Crystal	Space group	System	Theory	Remark	Result
Cd<sub>3</sub>Sb<sub>2</sub>S<sub>8</sub>(100) surface	P-4n2	-	ML-DFT (r2SCAN)	-	occupied surface-state energy relative to the VBM 0.31 eV
Er<sub>2</sub>UAl<sub>3</sub> intermetallic	R-3m	-	ML-DFT (r2SCAN)	-	density of states at the Fermi energy 0.7 per eV per atom
In0.4375Ga0.5625As/In0.25Al0.75As on AlP(110)	-	-	ML-HSE06 + SOC	-	predicted bandgap of the second layer 1.1 eV
aluminum gallium silver telluride Al<sub>3</sub>Ga<sub>2</sub>Ag<sub>5</sub>Te<sub>5</sub>	P-1	T = 300 K	ML-r²SCAN+rVV10	-	lattice thermal diffusivity (D<sub>lat</sub>) 0.4 mm²/s
Zr<sub>2</sub>BS	R-3m	-	ML-r²SCAN+rVV10	-	absorptive part of the interband relative permittivity at 3 eV 11
lanthanum mercury tin phosphide LaHgSn<sub>2</sub>P<sub>2</sub>	P-3m1	-	ML-DFT (r2SCAN)	-	real permittivity ε′ at 633 nm 8
amorphous indium zinc tin oxide (In<sub>0.65</sub>Zn<sub>0.28</sub>Sn<sub>0.07</sub>O<sub>1.395</sub>)	-	-	ML-r²SCAN+rVV10	a learned potential made the glass	mean coordination of the cations 5.3
MnCr<sub>2</sub>SeO<sub>8</sub>	Cmmm	-	ML-r²SCAN+U	-	average phonon frequency 437 cm⁻¹
lutetium zirconium vanadium oxide Lu<sub>6</sub>ZrV<sub>4</sub>O<sub>21</sub>	Pa-3	-	ML-r²SCANh, of the electrons alone, at long wavelengths	-	refractive index (RI) 2.0
WSnGe<sub>2</sub>O<sub>7</sub>	C2	-	ML-DFT (r2SCAN)	-	minimal lattice thermal conductivity (k<sub>min</sub>) 0.9 W m⁻¹ K⁻¹
Pd<sub>4</sub>Pt<sub>2</sub>InSn intermetallic	P4/mmm	-	ML-DFT (r2SCAN)	-	absorptive part of the interband relative permittivity at 1 eV 39
aluminum sulfide Al<sub>2</sub>S<sub>3</sub>	I4<sub>1</sub>/amd	Ti incorporated on the Al sublattice (Ti<sub>Al</sub>)	ML-r²SCAN with HSE06 band edges	further charges may be stable	donor ionization energy (0/+) 1.5 eV
Na4Ag5AlCd4Ga10S24	P1	-	ML-DD-r²SCANH with spin-orbit coupling	-	energy by which the lowest direct gap exceeds the band gap with the DD-r2SCANH functional 0.00 eV
InP(110) on BaSe(100)	-	-	ML-r²SCAN+rVV10	-	smallest cross-interface atomic separation 2.8 Å
zinc sulfide ZnS	F-43m	N incorporated on the S sublattice (N<sub>S</sub>), in the growth regime where the defect forms most readily	ML-r²SCAN+rVV10 with HSE06 band edges	further charges may be stable	formation energy at the VBM for charge state +2 2.8 eV
SmRh<sub>2</sub>Au intermetallic	P6<sub>3</sub>/mmc	-	ML-DFT (r2SCAN)	-	absorptive part of the interband relative permittivity at 5 eV 7.4
Y<sub>2</sub>Hf<sub>2</sub>O<sub>5</sub>Te<sub>2</sub>	I4/mmm	-	ML-r²SCAN+rVV10 shifted to the HSE06 gap	-	refractive index along the c axis at 589 nm 2.6
Ca<sub>3</sub>Pt<sub>4</sub>Al<sub>4</sub> intermetallic	I-43m	-	ML-DFT (r2SCAN)	-	ratio of absorption cross-section to particle volume for a small sphere suspended in water at wavelengths of 400 to 700 nm 28 μm²/μm³
ZnIn<sub>3</sub>AsTe<sub>4</sub>	P1	-	ML-r²SCAN+rVV10 and r²SCAN	-	polaron mass for holes 0.33 m_0
minium (Pb<sub>3</sub>O<sub>4</sub>)	-	-	ML-r²SCAN + SOC	-	spin-splitting coefficient α<sub>CB</sub> 0.000 eV Å
Sr<sub>6</sub>Pt<sub>5</sub>Zn intermetallic	Immm	-	ML-DFT (r2SCAN)	-	√⟨v_F²⟩ 6.3 ×10⁵ m/s
Rb6V3AuCl18	Amm2	-	ML-r²SCAN+U	-	saturation magnetization 0.06 T
Ba<sub>2</sub>RhOGe	P4/nmm	-	ML-DFT (r2SCAN)	-	electrical resistivity times electron MFP 41 ×10⁻¹⁶ Ω m²
neodymium manganese boride NdMn<sub>2</sub>B<sub>2</sub>	C2/c	-	ML-DFT (r2SCAN)	-	C<sub>66</sub> 80 GPa